# ML estimates (not calculations)

Calculations on neutral Va_Fe in K2FeP2S6 (#14) (Fe-rich conditions) with ML-DFT (r2SCAN) yield an E_form of 1.68 eV.